Surrogate-model predictions

Calculations on the Be_C–Na_i complex in 3C-SiC with surrogate HSE yield an E_b (Be_C^{0} + Na_i^{+1} -> (Be_C–Na_i)^{+1}, positive if bound) of 0.79 eV.
Calculations on the C_N–P_N complex in AlN with ML-HSE yield an E_b (C_N^{+1} + P_N^{+3} -> (C_N–P_N)^{+4}, positive if bound) of 1.62 eV.
Calculations on C on P's site next to interstitial O in zinc-blende InP [F-43m] with surrogate HSE yield an E_b (neutral pair from neutral constituents, positive if bound) of 0.44 eV.
With ML-HSE, we obtain for B on Be's site next to In on Be's site in wurtzite BeO [P63mc] an E_b (neutral pair from neutral constituents, positive if bound) of 2.83 eV.